Machine-learning estimates, not calculations

formula; space group; case; method; result
4H-SiC; P6_3mc; F_C-Al_Si complex; surrogate DFT-HSE06; association energy (n-type limit, EF = Ec, positive if bound) 0.99 eV
m-HfO2; -; W_Hf-Ta_Hf complex; estimated DFT-HSE06; association energy (n-type limit, EF = Ec, positive if bound) -0.13 eV
zincite (ZnO); -; Mg_Zn-Ge_Zn complex; estimated DFT-HSE06; association energy (Ge_Zn²⁺ + Mg_Zn⁰ → (Ge_Zn-Mg_Zn)²⁺, positive if bound) 0 eV
beta-Si3N4; P63/m; Ti on Si's site next to Zn on Si's site; estimated DFT-HSE06; association energy (Ti_Si⁰ + Zn_Si⁻ → (Ti_Si-Zn_Si)⁻, positive if bound) 0.18 eV